SrYMgTaO6 (#7)
functional: ML-DFT (PBEsol)
Young's modulus: 214 GPa

Al8V9Ni4 (#88)
functional: ML-DFT (r2SCAN)
Young's modulus: 202 GPa

Cs4SeO3 (#121)
functional: ML-DFT (r2SCAN)
Young's modulus: 18 GPa

SrTeS2 (#113)
functional: ML-r2SCAN+rVV10
Young's modulus: 62 GPa